Machine-learning estimates, not calculations

- M-LiTa3O8(110) on an orthorhombic Ca2Si(001) substrate: estimated r2SCAN+rVV10 work of separation 1.55 J/m²
- Cmcm ScGe(010) on P6/mmm NdGa2(10-11): estimated r2SCAN+rVV10 work of separation 1.87 J/m²